Values estimated by a neural network (not calculations):

At the ML-r²SCAN level, Ra3(PO4)2 (R-3m) shows a valence-band hole effective mass of 4.0 m₀.
According to ML-r²SCAN, NaHg2O2I (P6222) has a valence-band hole effective mass of 1.64 m₀.
According to ML-r²SCAN+rVV10, TeBr3OF (P1) has a valence-band hole effective mass of 2.85 m₀.
According to ML-r²SCAN+rVV10, YVTe4 (P-1) has a valence-band hole effective mass of 1.01 m₀.